Learned estimates of DFT results for known or invented materials (not simulated directly)

* Ti₃AlC(100) [Pm3̄m]/CoAl₂O₄(110) [Fd3̄m]: ML-r2SCAN+rVV10 with HSE06 band edges (remark: this method failed a lab check) n-SBH 2.52 eV
* P63/mmc WB2(10-12) on P63/mmc InSe(0001): ML-r2SCAN+rVV10 with HSE06 band edges (remark: this method failed a lab check) n-SBH 0.24 eV
* PtSn(101̄1) [P6₃/mmc]/BAs(111)B [F4̄3m], fit 2: ML-r2SCAN+rVV10 with HSE06 band edges (remark: this method failed a lab check) n-SBH 1.49 eV
* Nb₃Pt(110) [Pm3̄n]/CdS(110) [F4̄3m]: ML-r2SCAN+rVV10 with HSE06 band edges (remark: this method failed a lab check) n-SBH 0.05 eV
* Nb(110) [Im3̄m]/LaSeF(101̄0) [P6₃/mmc]: ML-r2SCAN+rVV10 with HSE06 band edges (remark: this method failed a lab check) n-SBH 0.27 eV
* I41/amd Zr9S2(001) on P-3m1 CaZn2As2(0001): ML-r2SCAN+rVV10 with HSE06 band edges (remark: this method failed a lab check) n-SBH 0.68 eV
* ThTe(110) [Pm3̄m]/BiVO₄(010) [C2/c]: ML-r2SCAN+rVV10 with HSE06 band edges (remark: this method failed a lab check) n-SBH 0.24 eV
* Fm-3m LaMg3(100) on Fd-3m Si(100): ML-r2SCAN+rVV10 with HSE06 band edges (remark: this method failed a lab check) n-SBH 0.40 eV
* V₂AlC(0001) [P6₃/mmc]/SnF₄(001) [I4/mmm]: ML-r2SCAN+rVV10 with HSE06 band edges (remark: this method failed a lab check) n-SBH 0.03 eV
* SrPd₂(111) [Fd3̄m]/HfO₂(210) [Pca2₁]: ML-r2SCAN+rVV10 with HSE06 band edges (remark: this method failed a lab check) n-SBH 1.86 eV
* AuSn₄(010) [Ccce]/CaO(100) [Fm3̄m]: ML-r2SCAN+rVV10 with HSE06 band edges (remark: this method failed a lab check) n-SBH 2.54 eV
* NiSi₂(110) [Fm3̄m]/LiB₃O₅(100) [Pna2₁]: ML-r2SCAN+rVV10 with HSE06 band edges (remark: this method failed a lab check) n-SBH 2.98 eV